Surrogate-model predictions for known or invented materials (not calculations)

* Sc6AgBi (space group P4/mmm, no. 123): ML-r²SCAN absorption of a small sphere in water (700 to 1350 nm) 6.30 μm²/μm³
* Hf2Ga5CuBi2 (space group Pmmm, no. 47): ML-r²SCAN least unscreened plasma energy over polarisations 3.21 eV